{"formula": "W2AlLiSi3N8", "sg": "Pm, monoclinic", "xc": "ML-r2SCAN", "electronic permittivity by r2SCAN": 5.97}
{"formula": "InHfLiSrSe4O", "sg": "P-1, triclinic", "xc": "ML-r2SCAN", "electronic permittivity by r2SCAN": 6.65}
{"formula": "TiZr(GeO3)2", "sg": "P-6m2", "xc": "ML-HSE06", "electronic permittivity": 4.75}
{"formula": "AgLiF4", "sg": "I4/mcm, tetragonal", "xc": "ML-r2SCAN and r2SCAN+rVV10", "electronic permittivity": 3.08}